- V2OsHf5 (No. 10): ML-r2SCAN bulk modulus K 125 GPa
- AlTi2B6 (No. 191), (11-22)-oriented surface: ML-r²SCAN+rVV10 E_surf 2.83 J m-2
- face-centered cubic Pd, isolated Cu solute atom: ML-r2SCAN impurity solution energy relative to its pure element -0.19 eV
- ZnS1−xTex (x = 0.8125)/ZnxMg1−xTe (x = 0.3125) heterostructure on a (001) ZnTe substrate: ML-HSE06 with spin–orbit coupling (remark: this method failed a lab check) valence band offset ΔEv (positive if lower in the second layer) 0.34 eV